Within ML-HSE06+SOC, the junction between Si0.75Ge0.25 and Si0.78125Ge0.125Sn0.09375 grown on In0.125Ga0.875As(001) (remark: this method failed a lab check) is found to have a ΔE_c (Si0.78125Ge0.125Sn0.09375 relative to Si0.75Ge0.25) of 0.13 eV.

Within ML-r²SCAN+rVV10, hexagonal ordered Ge0.5Si0.5P [P6_3mc] is found to have a formation enthalpy of -0.09 eV atom⁻¹.

Interstitial carbon diffusion in triclinic C14H16F5N3O [P-1] (ion charge: 1, path: the easiest) was studied in ML-r²SCAN+rVV10 on a learned potential's paths, where its diffusion energy barrier equals 0.78 eV.

Within ML-r²SCAN+D3, GaAsSe glass (atomic ratio Ga:As:Se = 11:26:63) (remark: a learned potential made the glass) is found to have a predicted bandgap energy with band tails omitted of 1.57 eV.

Sr2YFe3O8 [P4/mmm] was studied in ML-r²SCAN+U and HSE06, where its optical dielectric constant equals 4.67.

Within ML-DFT-r2SCAN, a (130)-oriented surface of orthorhombic rubidium samarium copper telluride (RbSm2CuTe4) [Cmcm] (remark: 4f levels left out) is found to have a VBM depth below vacuum of 4.48 eV.

AlSiTe [R-3m] was studied in ML-r²SCAN+rVV10, where its effective mass of electrons equals 0.56 m_0.

Within ML-DFT-r2SCAN, a (201)-oriented surface of tetragonal Zr2Ni2Sn intermetallic [P4/mbm] is found to have an oxygen adsorption energy calculated with the r²SCAN functional of -2.27 eV.

cubic Hf12Sr3YO4N12 [Im-3m] was studied in ML-DFT-r2SCAN, where its unscreened plasma frequency ω_p from the r²SCAN functional equals 4.51 eV.

Within ML-r²SCAN+rVV10 with HSE06 band edges, a silver-site vacancy (VAg) in triclinic Ag2ZnGeTe2Se2 [P1] (remark: further charges may be stable) is found to have a (0/−1) charge transition level above the VBM of 0.03 eV.

monoclinic thallium bismuth magnesium oxide (TlBiMgO3) [P2_1/m] was studied in ML-r²SCAN+rVV10, where its effective mass of electrons equals 0.52 m_0.

Be2Ti3Se2S6 [P4332] was studied in ML-r²SCAN+rVV10, where its predicted energy gap equals 0.31 eV.

monoclinic YBa2As3Se8 [P2_1/m] was studied in ML-DFT-HSE06, where its predicted energy gap equals 1.52 eV.

cubic Pd2AuSn intermetallic [Fm-3m] was studied in ML-DFT-r2SCAN, where its shear modulus equals 22.2 GPa.

Within ML-r²SCAN+rVV10 with HSE06 band edges, AlSb (110) (F-43m) on HgCdTe2 (100) (P-4m2) [zincblende (110)] is found to have a ΔE_v (AlSb relative to HgCdTe2) of 0.19 eV.

NdAlO3 (0001) (R-3c) grown on LaAlO3 (10-14) (R-3c) was studied in ML-r²SCAN+rVV10 (remark: this method failed a lab check), where its W_sep equals 3.60 J m-2.

Within ML-DFT-r2SCAN, amorphous Co74B19Si7 (remark: a learned potential made the glass; the modulus is about 15% above a fully relaxed glass's) is found to have a Young's modulus (Y) of 182 GPa.

A (110)-oriented surface of cubic lanthanum titanium oxide (La2Ti2O7) [Fd-3m] was studied in an ML model of the study of adsorption in HSE06+D4 (starting from r²SCAN's structures), where its OH adsorption energy (HSE06+D4) equals 1.16 eV.

triclinic titanium lead osmium oxide (Ti15Pb4OsO40) [P-1] was studied in ML-r²SCANh, where its formation enthalpy equals -2.75 eV atom⁻¹.

As2Te3 (001) (C2/m) grown on Ca3WO6 (001) (P2_1/c) was studied in ML-r²SCAN+rVV10 (remark: this method failed a lab check), where its W_sep equals 0.65 J m-2.

Within ML-DFT-HSE06, triclinic SrTe2O7 [P-1] is found to have an optical dielectric constant of 3.29.

Within ML-r²SCAN+rVV10, MgGeN2 (100) (Pna2_1) grown on La2O3 (0001) (P-3m1) (remark: this method failed a lab check) is found to have a W_sep of 1.87 J m-2.

Within ML-DFT-r2SCAN, a neutral N vacancy in YZr3N5 [Cm] (N-rich) is found to have a formation energy E_f of 2.81 eV.

a trigonal GaScTeO6(0001) slab [P-31c] (from the bulk band edges) was studied in ML-DFT-HSE06, where its VBM depth below vacuum equals 9.76 eV.